Please note that all values here are machine-learned estimates of the indicated method's results, not actual calculations or measurements. Some random noise has been added.

Using ML-estimated r2SCAN, we find that the solute segregation energy (energy with the dopant at its preferred interface site less that with it in the semiconductor) for C at an interstitial site at the plane of contact between Ti2Pd3 and Si(001) (remark: an idealized interface) is -2.5 eV.
For the complex binding energy (sum of the two neutral formation energies minus that of the neutral pair) of the first-neighbour pair formed by Bi occupying one B site and the Cu-on-B substitution in BN (P63/mmc), ML-estimated HSE06 yields 4.37 eV.
If ML-estimated r2SCAN is used for Si at a site normally held by Ge at the NiGe/Ge(001) interface (remark: an idealized interface), the resulting interface segregation energy is -0.3 eV.
Within ML-estimated r2SCAN+rVV10, the relaxed film-substrate work of separation for Rh(111) on β-gallia-type Ga2O3(010) with an amount of C equivalent to 0.62 ML where the two meet (remark: this method failed a lab check: a work of adhesion's change between two substrates) comes to about 1.9 J/m².
The interfacial segregation energy that ML-estimated r2SCAN assigns to a single Te atom replacing Si at the interface that Si(001) forms with VRh (remark: an idealized interface) is about -2.1 eV.
The ML-estimated HSE06 functional places the pair dissociation energy (energy needed to split the neutral pair into isolated neutral defects) for the first-neighbour pair formed by the Cu interstitial and Br on the Si sublattice in SiGe, ordered as zinc blende (the real alloy is random) at about 1.55 eV.
The complex binding energy (sum of the two neutral formation energies minus that of the neutral pair) for the P-on-B substitution as a nearest neighbour of H on the N sublattice in bulk hexagonal BN, according to ML-estimated HSE06, is 5.7 eV.
As for a film of Ir(111) on RuO2(101) (rutile structure) with H at an areal density of 4.1 nm^-2 at the interface (remark: not checked against measurements), the interfacial work of separation with ML-estimated r2SCAN comes out at 1.71 J/m².
For one N atom in place of a host As atom and the Be-on-B substitution side by side in zinc-blende BAs, the ML-estimated HSE06 pair binding strength (energy by which the neutral pair lies below its separate neutral constituents) is 1.7 eV.
Question: For an interstitial F atom as a nearest neighbour of an extra C atom between lattice sites in AlAs, what is the defect-pair binding energy (all species neutral, positive for attraction) in ML-estimated HSE06? Answer: 1.1 eV.
The ML-estimated r2SCAN result for the energy of segregation (dopant at the optimal interface site minus dopant in the semiconductor) of an interstitial Au atom at an interface site in the V2C/Si(001) stack (remark: an idealized interface) is -2.8 eV.
Result for a defect pair in ZnTe with S substituting for Te next to interstitial vanadium (remark: all defects neutral), ML-estimated HSE06 level, binding energy: 0.5 eV.
As for an extra H atom between lattice sites at the VIr/Si(111) interface (remark: an idealized interface), the segregation energy (energy change on moving the dopant from inside the semiconductor to its most stable interface site) with ML-estimated r2SCAN comes out at -1.2 eV.
With the ML-estimated r2SCAN functional, the interfacial segregation energy for interstitial Au at the boundary between Si(111) and a film of Al (remark: an idealized interface) works out to -3.4 eV.
ML-estimated r2SCAN work of separation (relaxed, with the impurity staying on whichever surface gives the lower energy) for rock salt-type NaCl(001) covered first with S at 0.39 monolayer coverage and then with TiN(001) (remark: not checked against measurements): 0.0 J/m².
